Estimated by a model fitted to DFT

## γ′-Cu$_3$Al(100)/tetragonal Ag$_4$SiO$_4$(110) stack
ML-r2SCAN+rVV10 results
remark: this method failed a lab check: work of separation
separation work: 2.46 J/m²

## tetragonal Ba$_2$PbO$_4$(001)/orthorhombic KCuO$_2$(010) stack
ML-r2SCAN+rVV10 results
separation work: 0.58 J/m²

## hexagonal Ru(10-11)/bcc Ta(100) stack
ML-r2SCAN+rVV10 results
separation work: 5.27 J/m²

## tetragonal Pr$_2$O$_2$Te(103)/rhombohedral KErTe$_2$(10-11) stack
ML-r2SCAN+rVV10 results
separation work: 0.69 J/m²

## P6322 Ni3N(0001) on F-43m InSb(111)A
ML-r2SCAN+rVV10 results
remark: this method failed a lab check: work of separation
separation work: 2.52 J/m²

## Be(0001) on Mo5Si3(101) (W5Si3 structure)
ML-r2SCAN+rVV10 results
remark: this method has passed no lab check, and failed one on pairs that react
ideal work of separation (W$_{sep}$): 3.44 J/m²

## rhombohedral Ti$_5$Al$_2$C$_3$(0001)/tetragonal GeO$_2$(101) stack
ML-r2SCAN+rVV10 results
remark: this method failed a lab check: work of separation
separation work: 5.59 J/m²

## hexagonal TiB$_2$(10-11)/orthorhombic HfSi(001) stack
ML-r2SCAN+rVV10 results
separation work: 2.76 J/m²

## hexagonal Zr(10-10)/tetragonal Ca$_2$ZnN$_2$(110) stack
ML-r2SCAN+rVV10 results
remark: this method failed a lab check: work of separation
separation work: 2.49 J/m²

## cubic LuPd(100)/fcc Ac(111) stack
ML-r2SCAN+rVV10 results
separation work: 2.64 J/m²

## B2 HoMg(110)/β-Ag$_2$MoO$_4$(110) stack
ML-r2SCAN+rVV10 results
remark: this method failed a lab check: work of separation
separation work: 3.48 J/m²

## bcc V(100)/zircon-type HfSiO$_4$(110) stack
ML-r2SCAN+rVV10 results
remark: this method failed a lab check: work of separation
separation work: 1.83 J/m²

## hexagonal Pt$_2$Si$_3$(0001)/zircon-type HfSiO$_4$(100) stack
ML-r2SCAN+rVV10 results
remark: this method failed a lab check: work of separation
separation work: 1.19 J/m²

## hexagonal La$_{10}$Si$_8$O$_3$(10-10)/L10 NbIr(101) stack
ML-r2SCAN+rVV10 results
separation work: 3.05 J/m²

## R-3c TeO3(01-12) on P41212 SiO2(001)
ML-r2SCAN+rVV10 results
separation work: 3.32 J/m²

## rock-salt KH(110)/tetragonal BaTe$_2$(112) stack
ML-r2SCAN+rVV10 results
separation work: 0.75 J/m²

## CsCl-type LiTl(110)/monoclinic MgWO$_4$(010) stack
ML-r2SCAN+rVV10 results
remark: this method failed a lab check: work of separation
separation work: 0.88 J/m²

## cubic SrMg(110)/cubic MgRh$_2$O$_4$(100) stack
ML-r2SCAN+rVV10 results
remark: this method failed a lab check: work of separation
separation work: 4.65 J/m²

## rhombohedral Sb(0001)/hexagonal Pd$_2$Si(0001) stack
ML-r2SCAN+rVV10 results
separation work: 1.25 J/m²

## Rh(001) on NaCl(110) (rock salt structure)
ML-r2SCAN+rVV10 results
remark: this method failed a lab check: a work of adhesion's change between two substrates
ideal work of separation (W$_{sep}$): 0.78 J/m²

## R-3c Zr3O(0001) on Pm-3n V3Si(111)
ML-r2SCAN+rVV10 results
separation work: 4.47 J/m²

## I41/amd YSi2(001) on I-4 Zr3Te(100)
ML-r2SCAN+rVV10 results
separation work: 2.71 J/m²

## P4/mmm MnPt(101) on P6/mmm YCo5(10-10)
ML-r2SCAN+rVV10 results
separation work: 3.7 J/m²

## trigonal MgCl$_2$(0001)/tetragonal CuInS$_2$(101) stack
ML-r2SCAN+rVV10 results
separation work: 0.16 J/m²